Surrogate-model predictions

Task: estimate the ML-predicted HSE06 result for Cl on O's site next to interstitial O in alpha-Al2O3 (R-3c).
Answer: binding energy Eb (isolated defects minus complex) for Cl_O^{+} + O_i^{2-} → (Cl_O–O_i)^{-} 1.58 eV

Task: estimate the ML-estimated HSE06 result for a pair made of a Na substitutional on Hf and a Sr substitutional on Hf (NaHf–SrHf) in hafnium oxide (HfO2) (Pca2_1).
Answer: binding energy Eb (isolated defects minus complex) for Na_Hf^{-} + Sr_Hf^{2-} → (Na_Hf–Sr_Hf)^{3-} 0.48 eV

Q: What does ML-r2SCAN give for In migration by the interstitial mechanism in Ga2O3 (C2/m) (β-phase, charge +1)?
A: The migration barrier is 0.94 eV.

Q: What does ML-predicted HSE06 give for a pair made of a Ge substitutional on Si and a Lu substitutional on C (GeSi–LuC) in 4H-silicon carbide (P6_3mc) (remark: shallow levels aren't counted)?
A: The transition level ε(+/0) measured from the VBM is 1.53 eV.

Q: What does ML-estimated HSE06 give for migration of the Ag interstitial in zirconia (ZrO2) (P2_1/c) (monoclinic, neutral charge state)?
A: The migration barrier is 1.96 eV.

Task: estimate the estimated HSE06 result for a pair made of a Nb substitutional on Al and a vacant Al site (NbAl–VAl) in aluminum nitride (AlN) (remark: shallow levels aren't counted).
Answer: transition level ε(0/-) measured from the VBM 1.98 eV

Task: estimate the ML-HSE06 result for a pair made of a F substitutional on N and a Hf substitutional on Ga (FN–HfGa) in gallium nitride (GaN).
Answer: binding energy Eb (isolated defects minus complex) for p-type limit, EF = Ev -1.07 eV

Q: What does ML-estimated HSE06 give for W on Hf's site next to interstitial Co in HfZrO4 (Pc) (an ordered alloy) (remark: shallow levels aren't counted)?
A: The transition level ε(0/-) measured from the VBM is 4.49 eV.

Q: What does estimated HSE06 give for a pair made of a Sr substitutional on B and an interstitial N atom (Sr_B–N_i) in cubic boron arsenide (F-43m)?
A: The binding energy Eb (isolated defects minus complex) for Sr_B^{-} + N_i^{-} → (Sr_B–N_i)^{2-} is -0.26 eV.

Q: What does surrogate HSE06 give for Cl on N's site next to Si on B's site in BN (F-43m)?
A: The binding energy Eb (isolated defects minus complex) for Cl_N^{0} + Si_B^{-} → (Cl_N–Si_B)^{-} is 1.99 eV.

Task: estimate the surrogate HSE06 result for a pair made of a S substitutional on Se and interstitial W (S_Se–W_i) in 2H-tungsten diselenide.
Answer: binding energy Eb (isolated defects minus complex) for S_Se^{0} + W_i^{0} → (S_Se–W_i)^{0} 0.18 eV

Task: estimate the surrogate r2SCAN result for the Se–vacancy pair moving on the O sublattice in zinc oxide (ZnO) (neutral charge state).
Answer: migration barrier 2.76 eV

Q: What does estimated HSE06 give for a pair made of a La substitutional on Mg and an interstitial Cr atom (La_Mg–Cr_i) in magnesium oxide (MgO)?
A: The binding energy Eb (isolated defects minus complex) for La_Mg^{+} + Cr_i^{3+} → (La_Mg–Cr_i)^{4+} is -1.34 eV.

Q: What does estimated HSE06 give for a pair made of a S substitutional on O and a S substitutional on O (SO–SO) in c-indium oxide (remark: shallow levels aren't counted)?
A: The transition level ε(6+/4+) measured from the VBM is 0.43 eV.

Q: What does surrogate HSE06 give for a pair made of a substitutional B atom and a substitutional F atom (BC–FC) in cubic diamond (carbon) (remark: shallow levels aren't counted)?
A: The transition level ε(2+/+) measured from the VBM is 0.72 eV.

Q: What does ML-estimated HSE06 give for Fe migration by the interstitial mechanism in Ge (Fd-3m) (diamond-cubic, charge +2)?
A: The migration barrier is 0.48 eV.